Values estimated by a neural network for materials that may not exist.

Calculations on Cu4RhAl5 [Pmmm] with ML-DFT (r2SCAN) yield a K_0 of 148 GPa.